These calculated values have been blurred a little, so none is exact

According to approximate HSE06, the Cl interstitial with charge -1 in hafnon, HfSiO4 (remark: In r2SCAN a form with the displaced host atom further from the guest, or the host further rearranged, lies up to 0.6 eV below the lowest compact form) has a diffusion barrier (along [0 0 1]) of 0.06 eV.